Surrogate-model predictions

PdCoO2 (0001)/Bi2O2Se (101)
functional: ML-estimated r²SCAN+rVV10
remark: this method failed a lab check: work of separation
work of separation W_sep: 2.2 J/m2

RuAl (110) coating on Ta2Si (112)
functional: ML-estimated r²SCAN+rVV10
remark: this method has passed no lab check, and failed one on pairs that react
work of separation W_sep: 4.2 J/m2